{"compound": "CaLa2Ru6Ga6", "space_group": "Immm", "method": "ML-DFT (r2SCAN)", "bulk modulus under hydrostatic loading [GPa]": 111}
{"compound": "LaV3Au2O12", "space_group": "R-3c", "method": "ML-DFT (r2SCAN)", "bulk modulus under hydrostatic loading [GPa]": 68}
{"compound": "P10H12Se3", "space_group": "#159", "method": "ML-r²SCAN+rVV10", "bulk modulus under hydrostatic loading [GPa]": 10}
{"compound": "Nd3GdZn8Sb4Se24", "space_group": "#14", "method": "ML-r²SCAN+U", "bulk modulus under hydrostatic loading [GPa]": 43}
{"compound": "Co10Cu2NiSb4", "space_group": "#119", "method": "ML-DFT (r2SCAN)", "bulk modulus under hydrostatic loading [GPa]": 143}
{"compound": "MnPd4Pt", "space_group": "#65", "method": "ML-DFT (r2SCAN)", "bulk modulus under hydrostatic loading [GPa]": 183}
{"compound": "AgSbSe2", "space_group": "P21/c", "method": "ML-r²SCAN+rVV10", "bulk modulus under hydrostatic loading [GPa]": 27}
{"compound": "Cr2F3", "space_group": "#44", "method": "ML-DFT (r2SCAN)", "bulk modulus under hydrostatic loading [GPa]": 42}
{"compound": "YAl2Au", "space_group": "#63", "method": "ML-DFT (r2SCAN)", "bulk modulus under hydrostatic loading [GPa]": 98}
{"compound": "Mg8Al7Ga6Ni3Ag2F", "space_group": "#1", "method": "ML-DFT (r2SCAN)", "bulk modulus under hydrostatic loading [GPa]": 80}
{"compound": "Ni2Bi3V(PO4)6", "space_group": "#146", "method": "ML-r²SCAN+U", "bulk modulus under hydrostatic loading [GPa]": 76}
{"compound": "NH4Co(HCO2)F2", "space_group": "#15", "method": "ML-r²SCAN+U+rVV10", "bulk modulus under hydrostatic loading [GPa]": 40}